BaY2Se4 (Pnma) by ML-r2SCAN+rVV10 shifted to the HSE06 gap => birefringence Δn at long wavelengths 0.045
hexagonal UIrAl (#189) by ML-r2SCAN+rVV10 => modulus of the electron spin polarization P(EF) 2.1 %